Rough figures, taken from calculations and perturbed at random

Formula  Symmetry  System  Method  Binding energy (positive if they attract) (Ca_Al(0) + Cu_i(+2) → Ca_Al–Cu_i(+2)) [eV]
alpha-Al2O3  R-3c  Ca on Al's site next to interstitial Cu  approximate HSE06  0.83